Properties predicted by machine learning for known or invented materials.

compound  space group  system  functional  remark  result
W5Si3/Si(100) contact, with segregated Ga  -  -  ML-r2SCAN with HSE06 band edges  this method failed a lab check  n-type Schottky barrier height 0.61 eV
(111) Nb5N8 surface  #35  -  ML-DFT (PBEsol)  -  surface formation energy 1.26 J/m^2
a-Sc0.9Lu0.1O1.5/MoSe2 monolayer gate stack  -  -  ML-r2SCAN with hybrid band edges  a learned potential made the glass; this method failed a lab check  conduction band offset (insulator relative to the semiconductor) 2.46 eV
CaYMgIn  F-43m  -  ML-r2SCAN meta-GGA  -  ħω_p 3.13 eV
amorphous Nb86Ta14 oxide  -  -  ML-r2SCAN+rVV10  a learned potential made the glass  Young modulus 67 GPa
YRh2Si2  #139  -  ML-r2SCAN meta-GGA  -  electron-phonon resistivity at 300 K 18.0 μΩ·cm
Mn3CoSi4  R3  (10-11) surface  ML-RPBE  -  E_ads(O) from RPBE -0.44 eV
crystalline Hf3WN4/a-SiO2 stack  -  -  ML-r2SCAN meta-GGA  a learned potential made the glass; this method failed a lab check  Φ_m,eff 4.73 eV
Lu5Si3/Si(110) contact, with segregated La  -  -  ML-r2SCAN meta-GGA  -  interfacial energy 0.33 J/m^2
amorphous Si87Zr8Al5 oxynitride with 19% N  -  -  ML-HSE06 hybrid DFT  a learned potential made the glass  predicted band gap (tail states included) 4.23 eV
Ca2Cd(OH)6  #13  -  ML-r2SCAN+U, with HSE06's ε∞  -  static relative permittivity 11.9
Sc3InSe4  P2/m  -  ML-HSE06 hybrid DFT  -  predicted energy band gap 0.00 eV
Ba2Sc5In3O2  #47  -  ML-r2SCAN meta-GGA  -  bulk modulus K 49.1 GPa
(101) Ca2Al2PdAu surface  #62  -  ML-r2SCAN meta-GGA  -  surface formation energy 0.85 J/m^2
Cs2Na3TlCu4W2O16  P21/c  Cl on O's site  ML-r2SCAN with HSE06 band edges  further charges may be stable  donor level (+1/0) above E_v 1.43 eV
Ti4BiN  #63  -  ML-r2SCAN meta-GGA  -  electron-phonon resistivity at 300 K 77 μΩ·cm